{"compound": "orthorhombic MoCaOF4", "space_group": "No. 57", "method": "ML-r2SCAN+U", "remark": "without LO-TO splitting", "highest zone-center phonon frequency [cm-1]": 753}
{"compound": "CrC2", "space_group": "P4/mmm", "method": "ML-r2SCAN, quasi-harmonic to first order", "mean linear thermal expansion at 300 K by r2SCAN [10⁻⁶/K]": 6}
{"compound": "hexagonal C", "space_group": "No. 194", "system": "isolated Si solute atom", "method": "ML-r2SCAN+rVV10", "heat of solution from its element [eV]": 4.6}
{"compound": "crystalline Hf3WN4 deposited on a-ZrO2, with 7 O/nm² at the interface", "method": "ML-DFT-r2SCAN", "remark": "a learned potential made the glass; this method failed a lab check", "effective work function [eV]": 4.2}
{"compound": "Zr4V4Re2O25", "space_group": "P-1", "method": "ML-r2SCAN+rVV10", "shear modulus [GPa]": 27}
{"compound": "(02-1)-oriented triclinic CdPrRb3S4 surface", "space_group": "No. 2", "method": "ML-r2SCAN+rVV10", "remark": "4f levels left out", "ionization energy [eV]": 4.0}
{"compound": "orthorhombic Ta2WC4", "space_group": "No. 71", "method": "ML-DFT-r2SCAN", "bulk modulus [GPa]": 329}
{"compound": "non-crystalline 64.9TiO2-18.2Ta2O5-10.1Bi2O3-6.8La2O3 (mol%)", "method": "ML-r2SCAN+rVV10", "remark": "a learned potential made the glass", "density [g/cm³]": 6.3}
{"compound": "non-crystalline As38Ag18S44", "method": "ML-r2SCAN with HSE06's shift", "remark": "a learned potential made the glass; this method failed a lab check", "predicted Tauc gap [eV]": 1.2}
{"compound": "non-crystalline 24.2Y2O3-47.2MgO-28.6SiO2 (mol%)", "method": "ML-DFT-r2SCAN", "remark": "a learned potential made the glass", "predicted gap with tail states [eV]": 4.2}
{"compound": "trigonal ordered Ba1.5Sr1.5LuRu2O9", "space_group": "No. 143", "method": "ML-DFT-r2SCAN", "remark": "without LO-TO splitting", "highest zone-center phonon frequency [cm-1]": 781}
{"compound": "(10-10)-oriented hexagonal InAlO3 surface", "space_group": "No. 194", "system": "from the bulk band edges", "method": "ML-r2SCAN+U", "ionization energy [eV]": 6.2}
{"compound": "(001)-oriented monoclinic Bi3RhTe surface", "space_group": "No. 11", "method": "ML-r2SCAN+D4", "surface energy [J/m2]": 0.3}
{"compound": "triclinic VCaBr6", "space_group": "No. 2", "method": "ML-r2SCAN+U and HSE06", "electronic permittivity": 4.4}
{"compound": "(20-3)-oriented monoclinic VTiLiSe4 surface", "space_group": "No. 8", "method": "ML-DFT-PBEsol", "work function [eV]": 5.2}
{"compound": "(0001)-oriented rhombohedral SnTi4S8 surface", "space_group": "No. 166", "method": "an ML model of the study of adsorption in HSE06+D4 (starting from r2SCAN's structures)", "adsorption energy of H by HSE06+D4 [eV]": 0.4}
{"compound": "orthorhombic In2RhPd5", "space_group": "No. 55", "method": "ML-DFT-r2SCAN", "plasma frequency [eV]": 4.0}
{"compound": "trigonal Zn2Sr2O2SeS", "space_group": "No. 156", "system": "Sr-site Li (Li(Sr))", "method": "ML-r2SCAN with HSE06 band edges", "remark": "further charges may be stable", "transition level above valence band (+1/0) [eV]": 0.0}
{"compound": "monoclinic NbTi4C4", "space_group": "No. 12", "method": "ML-DFT-r2SCAN", "phonon-limited resistivity at 300 K [μΩ cm]": 22}
{"compound": "Zr3TiSn4O12", "space_group": "P-1", "method": "ML-r2SCANh", "static dielectric constant": 29}
{"compound": "interface of AlxGa1−xP (x = 0.3125) with InxGa1−xP (x = 0.5) on a (001) AlP0.625Sb0.375 substrate", "method": "ML-HSE06 with spin–orbit coupling", "remark": "this method failed a lab check", "electron barrier from the first layer into the second [eV]": 0.2}
{"compound": "rhombohedral Pt6NiMg2Si", "space_group": "No. 166", "method": "ML-DFT-HSE06", "predicted band gap [eV]": 0.0}
{"compound": "triclinic CdLi2Si10P7H3", "space_group": "No. 2", "method": "ML-DFT-r2SCAN", "formation energy [eV/atom]": -0.2}
{"compound": "non-crystalline Zr0.75Hf0.25O1.172N0.552", "method": "ML-r2SCAN with HSE06's shift", "remark": "a learned potential made the glass; this method failed a lab check", "predicted Tauc gap [eV]": 3.4}
{"compound": "triclinic C12H15NOS", "space_group": "No. 2", "system": "O-site Cl (Cl(O))", "method": "ML-DFT-HSE06", "remark": "further charges may be stable", "transition level above valence band (+1/0) [eV]": 1.2}
{"compound": "Ba4SrAu5", "space_group": "P4/mmm", "system": "(001) surface", "method": "ML-DFT-r2SCAN", "adsorption energy of H by r2SCAN [eV]": -0.3}
{"compound": "cubic BiCa3N", "space_group": "No. 221", "system": "N-site S (S(N))", "method": "ML-DFT-HSE06", "remark": "further charges may be stable", "transition level above valence band (+1/0) [eV]": 1.0}
{"compound": "hexagonal Al2PdZr6", "space_group": "No. 189", "method": "ML-DFT-r2SCAN", "plasma frequency [eV]": 3.6}
{"compound": "1L-WS2 with an a-Al0.8Dy0.2O1.5 overlayer", "method": "ML-r2SCAN with hybrid band edges", "remark": "a learned potential made the glass; this method failed a lab check; 4f levels left out", "electron barrier [eV]": 2.2}
{"compound": "Zn (0001) on a ZrO2-terminated BaZrO3 (001) (cubic perovskite structure) substrate", "method": "ML-r2SCAN+rVV10", "remark": "this method failed a lab check", "work of separation [J/m²]": 0.8}
{"compound": "non-crystalline 80HfO2-8.1Ta2O5-11.9ZrO2 (mol%)", "method": "ML-r2SCAN+rVV10", "remark": "a learned potential made the glass", "formation energy [eV/atom]": -3.6}
{"compound": "amorphous Ta0.9Be0.1O2.35 on 4H-SiC", "method": "ML-r2SCAN with hybrid band edges", "remark": "a learned potential made the glass; this method failed a lab check", "electron barrier [eV]": 0.3}